Estimated by a model fitted to DFT

P63/mmc Ti2InN(0001) on F-43m BeTe(110) was studied in estimated r2SCAN+rVV10 (remark: this method failed a lab check: work of separation), where its separation work equals 2.2 J m⁻².
Within estimated r2SCAN+rVV10, orthorhombic PdGe(111) on orthorhombic TiSi(001) is found to have a separation work of 2.79 J m⁻².
Within estimated r2SCAN+rVV10, P4/nmm BiOI(001) on P42/ncm AuBr(001) is found to have a separation work of 0.25 J m⁻².
Within estimated r2SCAN+rVV10, cubic Mo(111) on tetragonal TaP(101) is found to have a separation work of 3.87 J m⁻².